Surrogate-model predictions

compound & symmetry & case & theory & remark & result \\
\hline
monoclinic HfO2 & - & one Mo atom in place of a host Hf atom in the first coordination shell of Sn substituting for Hf & ML-predicted HSE06 & - & fixed-charge binding energy (q = -2) 0.12 eV \\
wurtzite ZnO & - & complex of the vanadium interstitial and a substitutional K impurity at the Zn site & ML-predicted HSE & - & binding energy (positive if they attract) (K_Zn(-1) + vanadium_i(+2) → K_Zn–vanadium_i(+1)) 1.28 eV \\
4H-SiC & - & single As atom replacing Si as a nearest neighbour of Te substituting for Si & surrogate HSE06 & shallow levels aren't counted & transition level above valence band (+3/+2) 1.75 eV \\
cubic Y2O3 & - & F substituting for O next to a single C interstitial & ML-HSE06 & - & binding energy with the Fermi level at mid-gap 0.24 eV \\
ZrSiO4 & - & Nb interstitial in charge state +2, zircon-type & estimated r2SCAN & - & long-range migration barrier 0.52 eV \\
orthorhombic Si2N2O & - & nearest-neighbour pair of Al occupying one Si site and one Y atom in place of a host Si atom & ML-predicted HSE06 & - & complex binding energy for total charge -1 0.33 eV \\
zinc-blende BAs & - & mobile interstitial Mo carrying total charge 0 & surrogate r2SCAN & - & migration enthalpy 2.52 eV \\
beta-Ga2O3 & - & arsenic on the gallium site paired with substitutional tin on the gallium sublattice & ML-predicted HSE06 & - & pair binding energy at total charge +3 -0.67 eV \\
cubic In2O3 & - & oxygen atom at an interstitial site beside a chromium atom at an interstitial site & ML-HSE06 & - & binding energy (positive if they attract) (between neutral defects) 2.01 eV \\
wurtzite BeO & - & complex of barium on the beryllium site and scandium on the beryllium site & ML-HSE06 & - & binding energy (positive if they attract) (Ba_Be(-2) + Sc_Be(-1) → Ba_Be–Sc_Be(-3)) 0.78 eV \\
ZrO2 & P21/c & +1 state of diffusing Ni interstitials, monoclinic & surrogate r2SCAN & - & activation energy for migration 2.55 eV \\
2H-WSe2 & - & O_Se-C_i complex & estimated HSE06 & shallow levels aren't counted & transition level above valence band (+2/+1) 0.75 eV \\
zinc-blende CdTe & - & interstitial F next to one Fe atom in place of a host Cd atom & ML-estimated HSE06 & shallow levels aren't counted & thermodynamic charge transition level (0/-1) from the valence band 0.4 eV \\
c-BN & - & complex of C at a site normally held by B and Ba on the B sublattice at nearest-neighbour separation & estimated HSE06 & - & binding energy of the pair in charge state 0 1.44 eV \\
hafnon, HfSiO4 & - & substitutional arsenic on the hafnium sublattice next to sodium replacing a silicon atom & ML-predicted HSE06 & shallow levels aren't counted & ε(-1/-2) above the valence band maximum 2.24 eV \\
cuprite Cu2O & - & nearest-neighbour configuration of Li on the Cu sublattice and a single S atom replacing O & estimated HSE06 & - & pair binding energy (Li_Cu(0) + S_O(+1) + h⁺ → Li_Cu–S_O(+2)) 0.19 eV \\
alpha-quartz SiO2 & P3221 & Zn on the Si sublattice adjacent to the K_i defect & ML-estimated HSE06 & shallow levels aren't counted & energy of the +1/0 transition below the conduction band bottom 6.7 eV \\
c-Si & - & N_Si-Cr_i pair & estimated HSE06 & - & defect-pair binding energy for N_Si(0) + Cr_i(+1) → N_Si–Cr_i(+1) 1.19 eV \\
HfZrO4 & Pc & complex of yttrium on the hafnium site and an extra, interstitial fluorine atom, an ordered alloy & estimated HSE06 & shallow levels aren't counted & 0/-1 transition level relative to the CBM (downward) 4.33 eV \\
crystalline InGaZnO4, with Ga and Zn ordered in rows & - & 1NN complex of Na substituting for Ga with La on the Zn sublattice & surrogate HSE06 & - & binding energy (positive if they attract) (between neutral defects) 2.83 eV \\
wurtzite GaN & - & complex of Mo at a Ga site and Nb at a Ga site & ML-estimated HSE06 & - & fixed-charge binding energy for Mo_Ga(+1) + Nb_Ga(+2) → Mo_Ga–Nb_Ga(+3) -0.62 eV \\
alpha-quartz GeO2 & - & complex of molybdenum at a germanium site and substitutional titanium on the germanium sublattice & ML-HSE06 & - & association energy for Mo_Ge(0) + Ti_Ge(0) → Mo_Ge–Ti_Ge(0) 0.15 eV \\
rutile SnO2 & - & 1NN complex of As at a site normally held by O with N on the O sublattice & ML-predicted HSE06 & - & neutral binding energy 0.97 eV \\
zinc-blende GaAs & - & gallium replacing an arsenic atom next to titanium at a gallium site & ML-HSE06 & - & neutral complex dissociation energy 1.05 eV \\